| Compound | Space group | Theory | Predicted energy gap [eV] |
|---|---|---|---|
| tetragonal Ni15Zn4Sn | P4/mmm | ML-r2SCAN meta-GGA | 0.0 |